# Machine-learning estimates for possibly hypothetical materials (not calculations)

Calculations on BaSnGe7RhF37 (space group P-1) (at 300 K) with ML-r2SCAN+U yield an isotopically pure lattice thermal conductivity of 1.73 W/m·K.

With ML-r2SCAN, we obtain for neodymium tungstate (space group No. 60) (T = 300 K) an isotopically pure lattice thermal conductivity of 1.01 W/m·K.

Calculations on CdMg<sub>2</sub>Te<sub>3</sub> (space group No. 156) with ML-r2SCAN yield a direction-averaged phonon thermal conductivity of the isotopically pure crystal at 300 K from the Boltzmann transport equation with r2SCAN of 6.3 W/m·K.

Calculations on NdDy3Se6 (space group P21/m) (at 300 K) with ML-r2SCAN yield an isotopically pure lattice thermal conductivity of 2.29 W/m·K.

With ML-r2SCAN+rVV10, we obtain for KMg<sub>2</sub>RbSb<sub>2</sub> (space group No. 99) (T = 300 K) an isotopically pure lattice thermal conductivity of 2.76 W/m·K.

With ML-r2SCAN, we obtain for Rb2SrTlGaGe2F12 (space group Fm-3m) (at 300 K) an isotopically pure lattice thermal conductivity of 0.60 W/m·K.

With ML-r2SCAN, we obtain for strontium dodecahydro-closo-dodecaborate (space group No. 159) (T = 300 K) an isotopically pure lattice thermal conductivity of 1.81 W/m·K.

Calculations on Ca6HfS8 (space group Fm-3m) (at 300 K) with ML-r2SCAN yield an isotopically pure lattice thermal conductivity of 5.7 W/m·K.

Calculations on AgKO2 (space group R-3m) (at 300 K) with ML-r2SCAN yield an isotopically pure lattice thermal conductivity of 8.8 W/m·K.

Calculations on Sr2EuNbO6 (space group C2/c) (at 300 K) with ML-r2SCAN yield an isotopically pure lattice thermal conductivity of 2.15 W/m·K.

With ML-r2SCAN+rVV10, we obtain for Mg<sub>24</sub>NiTe<sub>32</sub>Zn<sub>7</sub> (space group No. 160) (T = 300 K) an isotopically pure lattice thermal conductivity of 5.2 W/m·K.

Calculations on Ag<sub>2</sub>GeS<sub>4</sub>Zn (space group No. 173) (T = 300 K) with ML-r2SCAN yield an isotopically pure lattice thermal conductivity of 0.70 W/m·K.